Surrogate-model predictions

Zr3Al3C5(0001) [P6_3/mmc]/ThSe(100) [Fm-3m] stack / ML-predicted r2SCAN+rVV10 / ideal work of separation 1.72 J/m2
TiTe2(0001) [P-3m1]/LiF(100) [Fm-3m] stack / ML-predicted r2SCAN+rVV10 (remark: this method failed a lab check: work of separation) / ideal work of separation 0.17 J/m2
ZrSiS(001) [P4/nmm]/Co2FeAl(111) [Fm-3m] stack / ML-predicted r2SCAN+rVV10 / ideal work of separation 1.82 J/m2
V3Ge(111) [Pm-3n]/ScNi2(100) [Fd-3m] stack / ML-predicted r2SCAN+rVV10 / ideal work of separation 4.03 J/m2
ZrN(100) [Fm-3m]/RbLuO2(10-14) [R-3m] stack / ML-predicted r2SCAN+rVV10 (remark: this method failed a lab check: work of separation) / ideal work of separation 1.45 J/m2
Co2Al9(001) [P2_1/c]/FeAs2(010) [Pnnm] stack / ML-predicted r2SCAN+rVV10 (remark: this method failed a lab check: work of separation) / ideal work of separation 2.12 J/m2
Cu2SnTe3(101) [Imm2]/CaO2H2(0001) [P-3m1] stack / ML-predicted r2SCAN+rVV10 (remark: this method failed a lab check: work of separation) / ideal work of separation 0.24 J/m2
Fd-3m LiGa(111) on Pm-3m ZrRh3(110) / ML-predicted r2SCAN+rVV10 / ideal work of separation 3.31 J/m2
Ru7B3(0001) [P6_3mc]/YGa2(0001) [P6/mmm] stack / ML-predicted r2SCAN+rVV10 / ideal work of separation 3.86 J/m2
HfIr3(100) [Pm-3m]/Cs2TeBr6(100) [Fm-3m] stack / ML-predicted r2SCAN+rVV10 (remark: this method failed a lab check: work of separation) / ideal work of separation 0.53 J/m2
YSi(001) [Cmcm]/CrO2(101) [P4_2/mnm] stack / ML-predicted r2SCAN+rVV10 / ideal work of separation 2.95 J/m2
film of Sr(111) on anti-CdI2-type Nb2C(01−11) / ML-predicted r2SCAN+rVV10 (remark: this method has passed no lab check, and failed one on pairs that react) / ideal work of separation 1.75 J/m2